Task: estimate the ML-r2SCAN+rVV10 result for orthorhombic SrZrO₃(010) deposited on trigonal La₂O₃(0001), coincidence cell 3.
Answer: minimum interfacial distance 2.08 Å

Task: estimate the ML-r2SCAN meta-GGA result for tetragonal Al₄Au₃PtSr₂ in P4̄m2.
Answer: cohesive energy of the solid 4.14 eV/atom